# Values estimated by a neural network for known or invented materials (not calculations)

NbMoGaC [P6_3mc]; ML-DFT-r2SCAN; ΔEf: -0.38 eV atom⁻¹